formula & space group & case & theory & remark & result \\
\hline
FrK5F6 & C2/c & F vacancy & ML-DD-RSH-CAM & further charges may be stable & transition level above valence band (+1/0) 8.11 eV \\
Rb$_{4}$CoCl$_{6}$ & R-3c & - & ML-r²SCAN+U+rVV10 & - & predicted band gap 3.36 eV \\
YCuTe$_{2}$ & P4/nmm & single Cu ↔ Te site swap, charge: 0 & ML-r2SCAN & - & energy to exchange two nearby atoms 3.73 eV \\
R-3m RbHoO2(10-11) on Im-3 IrP3(100) & - & - & ML-r²SCAN+rVV10 & this method failed a lab check & work of separation 1.15 J/m² \\
BaSr3CaMgSb4 & I222 & - & ML-HSE06 & - & predicted band gap 1.28 eV \\
lithium aluminium oxide & P6$_{3}$/mmc & - & ML-SCAN & - & formation energy -2.97 eV/atom \\
stack with a mixed oxide of lanthanum (75%) and lithium (25%) between amorphous SiO$_{2}$ and amorphous HfO$_{2}$ & - & - & ML-r2SCAN & a learned potential made the glass; this method failed a lab check; the HfO2 is largely crystalline & threshold shift -0.745 V \\
interface between MgGa$_{2}$ and CdSe(10-10) & - & - & ML-r2SCAN & - & interface energy -0.17 J/m² \\